# Surrogate-model predictions for possibly hypothetical materials (not first-principles results)

Ca3In12Si6Ag2Rh (P4mm) was studied in ML-DFT-r2SCAN, where its interband ε2 (2 eV) equals 28. Within ML-DFT-r2SCAN, Al2Au2Zn (Cm) is found to have an interband ε2 (2 eV) of 23. Mn4V5In2PPd6 (P4/mmm) was studied in ML-DFT-r2SCAN, where its interband ε2 (2 eV) equals 21. Ba2Cu7Ga12 (P-3) was studied in ML-DFT-r2SCAN, where its interband ε2 (2 eV) equals 24. MgNbAuIn (P4mm) was studied in ML-DFT-r2SCAN, where its interband ε2 (2 eV) equals 24. Within ML-DFT-r2SCAN, ScY3Mg2 (R-3m) is found to have an interband ε2 (2 eV) of 15. Within ML-DFT-r2SCAN, Cu3MnS4 (I-42m) is found to have an interband ε2 (2 eV) of 1.1. Within ML-DFT-r2SCAN, La6SiNi31Sb3Te9Ir12 (P-4m2) is found to have an interband ε2 (2 eV) of 20. La3Au6Ga5 (Immm) was studied in ML-DFT-r2SCAN, where its interband ε2 (2 eV) equals 18. Cs2KSr2Cu46Ag8P2 (P4/nmm) was studied in ML-DFT-r2SCAN, where its interband ε2 (2 eV) equals 11. Sc2PdIr2Zn (Ibam) was studied in ML-DFT-r2SCAN, where its interband ε2 (2 eV) equals 26. Within ML-DFT-r2SCAN, Hf2GeO2 (C2/m) is found to have an interband ε2 (2 eV) of 12. YNiAlP2 (I-4m2) was studied in ML-DFT-r2SCAN, where its interband ε2 (2 eV) equals 15. Zr4Co3Al16 (P4/mmm) was studied in ML-DFT-r2SCAN, where its interband ε2 (2 eV) equals 20. Within ML-r²SCAN+U, cubic quadruple perovskite SrMn7O12 is found to have an interband ε2 (2 eV) of 2.3. Within ML-DFT-r2SCAN, Mg2PdW (P63/mmc) is found to have an interband ε2 (2 eV) of 21.